Surrogate-model predictions

Calculations on As on O's site next to a vacancy of Ti in antiferrodistortive SrTiO3 with ML-estimated HSE06 yield a binding energy (positive if they attract) (As_O(+5) + v_Ti(-2) → As_O–v_Ti(+3)) of 4.92 eV. Calculations on a Sb_Ge substitution next to substitutional Ti on the Ge sublattice in rutile GeO2 in P42/mnm with ML-predicted HSE06 yield a stabilization energy of the pair in Sb_Ge(+1) + Ti_Ge(0) → Sb_Ge–Ti_Ge(+1) of 0.05 eV. With ML-HSE06, we obtain for Na on Zn's site next to Sc on Zn's site in wurtzite ZnO a neutral-state association energy of 3.09 eV. With ML-predicted r2SCAN, we obtain for the C_Au–V_Au complex in Au (fcc) a hopping barrier for long-range diffusion of 0.4 eV. Calculations on a single As atom replacing O as a nearest neighbour of Mg occupying one Al site in α-Al2O3 with ML-estimated HSE06 (remark: shallow levels aren't counted) yield a transition level above valence band (+1/0) of 2.39 eV. With ML-predicted HSE06, we obtain for the H interstitial immediately neighbouring a single P atom replacing Mg in MgO in Fm-3m (remark: shallow levels aren't counted) a 0/-1 level, VBM-referenced of 5.56 eV. With ML-HSE06, we obtain for the Cu_Hf-La_Zr pair in HfZrO4 in Pc (an ordered alloy) a defect-pair binding energy for Cu_Hf(+1) + La_Zr(0) → Cu_Hf–La_Zr(+1) of 1.33 eV. Calculations on a single Ba atom replacing La immediately neighbouring the P_O substitutional defect in A-La2O3 with ML-HSE06 yield a binding energy evaluated at the conduction band's bottom of -0.02 eV. Calculations on the interstitial Mo atom in the +3 charge state in CaF2 (fluorite-type) with surrogate r2SCAN yield a migration barrier of 2.73 eV. Calculations on the Si monovacancy directly beside one Cu atom in an interstitial position in orthorhombic Si2N2O with estimated HSE06 yield a binding energy for v_Si(-3) + Cu_i(+1) → v_Si–Cu_i(-2) of 4.89 eV. With surrogate HSE06, we obtain for interstitial Co, q = +2 in ZrO2 in P42/nmc (tetragonal) a kinetic barrier to long-range diffusion of 2.22 eV. Calculations on the -1 state of mobile interstitial N in rhombohedral LaAlO3 with estimated r2SCAN yield a migration barrier of 1.28 eV. Calculations on the Fe_Ni-V_Ni pair in NiSi in Pnma (orthorhombic) with surrogate r2SCAN yield a hopping barrier for long-range diffusion of 2.58 eV. With ML-predicted HSE06, we obtain for the 1NN complex of W on the Hf sublattice with the Ti-on-Hf substitution in monoclinic HfO2 a fixed-charge binding energy (q = +1) of 0.1 eV. Calculations on the -2 state of interstitially diffusing S in Cu2O (cuprite) with estimated HSE06 yield a migration barrier of 0.42 eV. Calculations on substitutional Te on the Ge site immediately neighbouring F occupying one Ge site in diamond-cubic Ge in Fd-3m with estimated HSE06 (remark: shallow levels aren't counted) yield a position of the +1/0 level above the VBM of 0.65 eV. Calculations on the H interstitial and As at a site normally held by N on neighbouring sites in wurtzite AlN with ML-predicted HSE06 (remark: shallow levels aren't counted) yield a transition level above valence band (+3/+2) of 0.26 eV. Calculations on arsenic substituting for phosphorus paired with a hydrogen atom at an interstitial site in zinc-blende InP with ML-predicted HSE06 (remark: shallow levels aren't counted) yield a +1/-1 ionization level above the VBM of 1.31 eV. Calculations on the W_Zn–V_Zn complex [0] in ZnS (zinc-blende) with ML-predicted HSE06 yield a migration barrier of 2.09 eV. Calculations on a Hf_Ga substitution paired with a Ta atom occupying a Ga site in hexagonal GaN with surrogate HSE06 yield a binding energy for E_F pinned at the valence band's top of -0.8 eV. Calculations on Al at a site normally held by Zn and As substituting for Zn on neighbouring sites in cubic ZnSe with ML-HSE06 yield a binding energy with the Fermi level at mid-gap of -0.17 eV. Calculations on a nearest-neighbor pair of a La_Si substitution and a Ge atom occupying a Si site in β-Si3N4 with estimated HSE06 (remark: shallow levels aren't counted) yield a thermodynamic charge transition level (-1/-4) from the valence band of 5.56 eV. With ML-predicted HSE06, we obtain for one Sc atom in place of a host Ga atom immediately neighbouring an interstitial Cr atom in zinc-blende GaSb a complex binding energy, Sc_Ga(0) + Cr_i(+2) → Sc_Ga–Cr_i(+2) of 0.21 eV. Calculations on a complex of the Si vacancy and an extra, interstitial Mn atom in silicon with surrogate HSE06 (remark: shallow levels aren't counted) yield a 0/-1 ionization level above the VBM of 0.89 eV.